Estimates from a network trained on simulations (not calculations)

Within ML-r2SCAN+rVV10 with HSE06 band edges, Ag (111)/InTaO4 (010) (wolframite type) is found to have an electron Schottky barrier of 2.22 eV.

Within an ML model of a dielectric-dependent hybrid+SOC, a β-Al1.25Ga0.75O3/β-Al0.75In0.25GaO3 heterostructure, pseudomorphic on β-Al0.5Ga1.5O3(001) (remark: this method failed a lab check) is found to have a CBO (β-Al0.75In0.25GaO3 − β-Al1.25Ga0.75O3) of -0.72 eV.

Within ML-r2SCAN meta-GGA, amorphous Al2O3 with a Ta3Al metal gate, interfacial oxygen 4.5 nm⁻² (remark: a learned potential made the glass; this method failed a lab check) is found to have an effective gate work function φ_m,eff of 3.99 eV.

Within ML-r2SCAN+rVV10 with HSE06 band edges, R-3m CsICl2(01-12) on P-43m Cu3TaSe4(110) is found to have a VBO (CsICl2 − Cu3TaSe4) of -1.53 eV.

calcium scandate (CaSc2O4) in Fd-3m was studied in ML-r2SCAN meta-GGA, where its κ_L (avg., isotopically pure, 300 K, r2SCAN-BTE) equals 13.4 W/m-K.

TiY2N2 in Cm was studied in ML-r2SCAN meta-GGA, where its G equals 82 GPa.

Within ML-r2SCAN+rVV10 with HSE06 band edges, a film of cubic LaMg (100) on tetragonal Cu2CdSnS4 (001) (remark: this method failed a lab check) is found to have an electron Schottky barrier of 0.36 eV.

Within ML-r2SCAN+rVV10, C4H10SrN8O6 in P-1 is found to have a bulk modulus B_0 of 27.6 GPa.

The (100) surface of Y6Mg23 in Fm-3m was studied in ML-r2SCAN meta-GGA, where its E_vac − E_F equals 3.45 eV.

Within ML-HSE06+SOC, Si0.25Ge0.6875Sn0.0625/Si0.875Ge0.125 on Si(110) (remark: this method failed a lab check) is found to have a VBO (Si0.25Ge0.6875Sn0.0625 − Si0.875Ge0.125) of 0.84 eV.

Within ML-r2SCAN+rVV10, cubic SrPd2 (100)/orthorhombic TiGe2 (111) (remark: this method failed a lab check) is found to have an interface separation energy of 2.40 J m⁻².

Within ML-r2SCAN+rVV10, Si0.68B0.17Al0.15O0.6N0.83 glass (remark: a learned potential made the glass) is found to have a Young's modulus of 167 GPa.

Within ML-HSE06+SOC, a CdTe/Zn0.3125Cd0.6875Te heterostructure, pseudomorphic on CdTe(001) (remark: this method failed a lab check) is found to have a CBO (Zn0.3125Cd0.6875Te − CdTe) of 0.09 eV.

Mn3CP in Cmcm was studied in ML-r2SCAN+rVV10, where its predicted electronic band gap equals 0.00 eV.

Within ML-r2SCAN meta-GGA, TaTi2MgN4 in P4/mmm is found to have a predicted electronic band gap of 0.00 eV.

Within ML-r2SCAN+U, V2Cu5O10 in P-1 is found to have an effective mass of electrons of 8.2 m0.